Estimates, from a fitted model

For each compound: ML-estimated coefficient of linear thermal expansion [10⁻⁶/K]; ML-estimated thermal conductivity λ [W/(cm K)]
Na0.98Fe0.45Co0.55O2 [R-3m] = 10 0.075
Fe₄ZrSiC₂ = 10 0.092
Co₂.₇₇Zn₀.₂₃O₄ = 9 0.096
Ga3BiO6 = 9 0.0299
B₂MoO₆ = 22 0.066
Sc₀.₆₇Zr₀.₃₃Al₃ = 15 0.411
Ti₀.₉Cr₀.₁ = 10 0.106
MoClInC = 14 0.098
Fe₂Yb₃N₅ = 10 0.083
Mo₀.₁V₀.₉ = 9 0.226
Yb₀.₅₆V₀.₄₄Ge₀.₉₄ = 13 0.0284
Ti₀.₉₈Nb₀.₀₂ = 9 0.196
Ga₂BaSiSe₆ = 11 0.0065
Ti₀.₈₈Si₀.₁₂N [Fm3̄m] = 10 0.274
Ni₀.₆Co₀.₄Cr₂O₄ = 8 0.060
Al2Si2O7 = 3.8 0.097
DyO6RbZr2 = 7.1 0.0272
Nb8Sb = 8 0.103
As₇.₃₆Cr₀.₆₄S₈.₁ = 25 0.0143
NiFe₂B₂ = 11 0.190
V₈Ge₄₁ [R3̄] = 13 0.095
Mg2Sb = 22 0.052
LaPd13 = 12 0.345
AlGd₃O₆ = 9 0.0306
Hf₀.₂₅Nb₀.₇₅Si₀.₉₃₅ = 8 0.185
Se₃TaTl = 15 0.0065
Be₉K₃N₇ = 13 0.114
YSr₄B₃O₁₀ = 10 0.0160
Tc₂Cs₄IF₁₃ = 30 0.0086
ZrHfInC [P63/mmc] = 7.8 0.328
Ni₂Lu₃F₁₃ = 14 0.0234
Al₆As = 15 0.325